ML-r2SCAN gives Sc5ON4 (Immm) a Debye temperature of 898 K.